a-Al₂O₃ covered by Mo₃Ni by ML-r²SCAN (remark: a learned potential made the glass) → work of separation with slabs frozen at the interface geometry 2.1 J/m2
a-Al₂O₃ covered by largely disordered W₃Au, with 4.5 interfacial O atoms per nm² by ML-r²SCAN (remark: a learned potential made the glass) → work of separation with slabs frozen at the interface geometry 2.1 J/m2
crystalline V3Os on amorphous Al2O3 with 2 O/nm² between them by ML-r²SCAN (remark: a learned potential made the glass) → work of separation with slabs frozen at the interface geometry 2.7 J/m2
a-ZrO₂ covered by crystalline Hf₃PbN₄ by ML-r²SCAN (remark: a learned potential made the glass) → work of separation with slabs frozen at the interface geometry 2.0 J/m2
a-HfO₂ covered by Al₃Pd, with 4.5 interfacial O atoms per nm² by ML-r²SCAN (remark: a learned potential made the glass) → work of separation with slabs frozen at the interface geometry 3.2 J/m2
a-ZrO₂ covered by Y₃Ba by ML-r²SCAN (remark: a learned potential made the glass) → work of separation with slabs frozen at the interface geometry 3.9 J/m2
crystalline Os3MoN4 on amorphous Al2O3 with 7 O/nm² between them by ML-r²SCAN (remark: a learned potential made the glass) → work of separation with slabs frozen at the interface geometry 2.5 J/m2
a-HfSiO₄ covered by WZr by ML-r²SCAN (remark: a learned potential made the glass) → work of separation with slabs frozen at the interface geometry 2.4 J/m2
a-HfO₂ covered by largely disordered Pb₃Os, with 2 interfacial O atoms per nm² by ML-r²SCAN (remark: a learned potential made the glass) → work of separation with slabs frozen at the interface geometry 1.2 J/m2
a-HfO₂ covered by HfMg by ML-r²SCAN (remark: a learned potential made the glass) → work of separation with slabs frozen at the interface geometry 2.4 J/m2
a-HfO₂ covered by HfW by ML-r²SCAN (remark: a learned potential made the glass) → work of separation with slabs frozen at the interface geometry 3.7 J/m2
a-ZrO₂ covered by Cr₃Ti by ML-r²SCAN (remark: a learned potential made the glass) → work of separation with slabs frozen at the interface geometry 3.7 J/m2
a-HfO₂ covered by CdPb, with 4.5 interfacial O atoms per nm² by ML-r²SCAN (remark: a learned potential made the glass) → work of separation with slabs frozen at the interface geometry 2.6 J/m2
a-ZrO₂ covered by crystalline Mo₃AlN₄, with 4.5 interfacial O atoms per nm² by ML-r²SCAN (remark: a learned potential made the glass) → work of separation with slabs frozen at the interface geometry 4.5 J/m2
a-HfO₂ covered by crystalline Ti₃SiN₄, with 4.5 interfacial O atoms per nm² by ML-r²SCAN (remark: a learned potential made the glass) → work of separation with slabs frozen at the interface geometry 4.9 J/m2
a-ZrO₂ covered by crystalline Sc, with 4.5 interfacial O atoms per nm² by ML-r²SCAN (remark: a learned potential made the glass) → work of separation with slabs frozen at the interface geometry 4.8 J/m2
a-Al₂O₃ covered by W₃V, with 2 interfacial O atoms per nm² by ML-r²SCAN (remark: a learned potential made the glass) → work of separation with slabs frozen at the interface geometry 2.3 J/m2
a-Al₂O₃ covered by Sr₃Fe, with 7 interfacial O atoms per nm² by ML-r²SCAN (remark: a learned potential made the glass) → work of separation with slabs frozen at the interface geometry 2.3 J/m2
AuMo on amorphous Al2O3 by ML-r²SCAN (remark: a learned potential made the glass) → work of separation with slabs frozen at the interface geometry 0.9 J/m2
a-Al₂O₃ covered by Ni₃Sc by ML-r²SCAN (remark: a learned potential made the glass) → work of separation with slabs frozen at the interface geometry 2.6 J/m2
crystalline TiWC2 on amorphous ZrO2 by ML-r²SCAN (remark: a learned potential made the glass) → work of separation with slabs frozen at the interface geometry 1.6 J/m2
a-HfO₂ covered by Ti₃Zr, with 4.5 interfacial O atoms per nm² by ML-r²SCAN (remark: a learned potential made the glass) → work of separation with slabs frozen at the interface geometry 3.8 J/m2
Nb3Zr on amorphous HfO2 with 7 O/nm² between them by ML-r²SCAN (remark: a learned potential made the glass) → work of separation with slabs frozen at the interface geometry 3.1 J/m2
a-ZrO₂ covered by crystalline BaNi by ML-r²SCAN (remark: a learned potential made the glass) → work of separation with slabs frozen at the interface geometry 2.7 J/m2
Pt3Hf on amorphous HfSiO4 by ML-r²SCAN (remark: a learned potential made the glass) → work of separation with slabs frozen at the interface geometry 1.2 J/m2
a-ZrO₂ covered by crystalline Cr₃Pd, with 2 interfacial O atoms per nm² by ML-r²SCAN (remark: a learned potential made the glass) → work of separation with slabs frozen at the interface geometry 2.9 J/m2
a-Al₂O₃ covered by Rh₃Ti by ML-r²SCAN (remark: a learned potential made the glass) → work of separation with slabs frozen at the interface geometry 1.8 J/m2
a-Al₂O₃ covered by largely disordered NbTl by ML-r²SCAN (remark: a learned potential made the glass) → work of separation with slabs frozen at the interface geometry 0.8 J/m2
a-HfO₂ covered by crystalline Cr₃Pt, with 7 interfacial O atoms per nm² by ML-r²SCAN (remark: a learned potential made the glass) → work of separation with slabs frozen at the interface geometry 2.4 J/m2
a-HfSiO₄ covered by HfMo by ML-r²SCAN (remark: a learned potential made the glass) → work of separation with slabs frozen at the interface geometry 2.7 J/m2
InMo on amorphous HfO2 by ML-r²SCAN (remark: a learned potential made the glass) → work of separation with slabs frozen at the interface geometry 0.6 J/m2
a-HfO₂ covered by IrSc by ML-r²SCAN (remark: a learned potential made the glass) → work of separation with slabs frozen at the interface geometry 3.7 J/m2